These calculated values have been blurred a little, so none is exact.

The segregation energy normalized by the number of defects for a Σ7(123) grain boundary in W with F in hole 1, according to approximate LDA (VASP, on a learned potential's structure), is about -3.2 eV.
The approximate r2SCAN (VASP, on a learned potential's structure, cutoff ev: 450, mesh ang: 40) segregation energy normalized by the number of defects for a Σ3(112) grain boundary in Cu with O in hole 3, in a 2-fold cell is -1.2 eV.
Entry for Cu Σ7(123) GB + C_i (site 1) + C_i (site 2): approximate r²SCAN segregation energy normalized by the number of defects = about -0.63 eV.
Within the approximate r²SCAN approximation, the segregation energy normalized by the number of defects for a (213̄0) ruthenium grain boundary decorated with an interstitial S atom in void 1 and a substitutional C atom on the dilated lattice site takes the value about -1.04 eV.
For the segregation energy normalized by the number of defects of the S-doped Ru (112̄4) GB (interstitial positions 1 and 2 plus the small-volume substitutional position), approximate r2SCAN (Ansatz, on a learned potential's structure, coarse mesh) yields -2.3 eV.
For the segregation energy normalized by the number of defects for the C-decorated Co Σ9(114) grain boundary (GB variant 2, interstitial sites 1 and 3 both occupied), the approximate r2SCAN (Ansatz, mesh ang: 32) value is -1.1 eV.
Note that the approximate r2SCAN (Ansatz, relaxing) segregation energy normalized by the number of defects for a Σ11(113) grain boundary in Cu with its roomy atom taken out and S for its tight atom, in a 2-fold cell is -0.5 eV.
For the segregation energy normalized by the number of defects for a (202̄3) grain boundary in Ru with interstitial C at site 1, the approximate r2SCAN (Ansatz, relaxing) value is -1.7 eV.
